# Values estimated by a neural network for possibly hypothetical materials (not first-principles results)

When AlPd₃Sr₃ [C2/m] is calculated with ML-r²SCAN, the Drude plasma frequency is 2.89 eV.

When Fe₃AlRu₄O₁₂ [Im-3m] is calculated with ML-r2SCAN+U, the Drude plasma frequency is 1.10 eV.

When Ni4BeSi7 [P-43m] is calculated with ML-r²SCAN, the Drude plasma frequency is 5.61 eV.

When Ni₂Cu₂Ga₄Zr₄Hf₃ [Fm-3m] is calculated with ML-r²SCAN, the Drude plasma frequency is 1.71 eV.

We ran ML-r²SCAN on PrFe4CoGe3Rh4 [I4mm] and found that its Drude plasma frequency is 3.14 eV.

We ran ML-r2SCAN+rVV10 on ZrSr₅Te₆ [C2/m] and found that its Drude plasma frequency is 1.73 eV.

When W₇Ge [R-3m] is calculated with ML-r²SCAN, the Drude plasma frequency is 4.47 eV.

We ran ML-r²SCAN on VScSi [I4/mmm] and found that its Drude plasma frequency is 2.55 eV.

When Cd₂Ca₅Sb [I4/mcm] is calculated with ML-r²SCAN, the Drude plasma frequency is 2.33 eV.

We ran ML-r²SCAN on Ac₄Ir₃MgCa₂ [P-4m2] and found that its Drude plasma frequency is 2.77 eV.

We ran ML-r²SCAN on LaGaSiNi₂Rh [R3m] and found that its Drude plasma frequency is 4.33 eV.

We ran ML-r²SCAN on PdAg₄F₅ [I4/m] and found that its Drude plasma frequency is 1.79 eV.

We ran ML-r2SCAN+rVV10 on ZrScCa₂Sb₄ [P-31m] and found that its Drude plasma frequency is 2.86 eV.

When Cu₂Co₁₅Al₅Be₆Si₁₂ [P-3m1] is calculated with ML-r²SCAN, the Drude plasma frequency is 3.81 eV.

We ran ML-r²SCAN on W₂Pt₅PdSn [Cm] and found that its Drude plasma frequency is 3.30 eV.

We ran ML-r²SCAN on Sc5Zn4Ir [P4/mmm] and found that its Drude plasma frequency is 3.98 eV.

We ran ML-r²SCAN on Ti2Ir4W3 [P-3m1] and found that its Drude plasma frequency is 4.09 eV.

When MnUSe4 [Pmma] is calculated with ML-r2SCAN+rVV10, the Drude plasma frequency is 1.94 eV.

When Mo₁₈V₃Ti₇ZrHf₆ [C2/m] is calculated with ML-r²SCAN, the Drude plasma frequency is 3.94 eV.

When GaPd₂AgSe₄ [P-3m1] is calculated with ML-r2SCAN+rVV10, the Drude plasma frequency is 1.76 eV.

We ran ML-r²SCAN on Pt3Sc2Se2 [R-3m] and found that its Drude plasma frequency is 2.98 eV.

When Fe₈Ni₈O₂₃ [I4/mmm] is calculated with ML-r2SCAN+U, the Drude plasma frequency is 1.33 eV.

We ran ML-r²SCAN on Be₉FeTiSi₂ [Immm] and found that its Drude plasma frequency is 3.03 eV.

When Pt₂Pd₃CuFe₂Mg [Pm] is calculated with ML-r²SCAN, the Drude plasma frequency is 4.68 eV.

When Sr2Mg5Sc3Ga2Ge2 [Immm] is calculated with ML-r²SCAN, the Drude plasma frequency is 2.35 eV.

We ran ML-r²SCAN on IrLa₄Sb [P2₁/m] and found that its Drude plasma frequency is 1.90 eV.

When Al₈LaBa₃ [R3m] is calculated with ML-r²SCAN, the Drude plasma frequency is 3.93 eV.

We ran ML-r2SCAN+rVV10 on Sc₆Si₂Se₃S [P-3m1] and found that its Drude plasma frequency is 3.52 eV.

When In₂RhSc₆ [P-62m] is calculated with ML-r²SCAN, the Drude plasma frequency is 2.64 eV.

When AlGa₂ [Cm] is calculated with ML-r²SCAN, the Drude plasma frequency is 9.68 eV.

When InBiLaSr [F-43m] is calculated with ML-r²SCAN, the Drude plasma frequency is 3.68 eV.

We ran ML-r²SCAN on Zn₅Co₂Zr₄ [P2/m] and found that its Drude plasma frequency is 2.93 eV.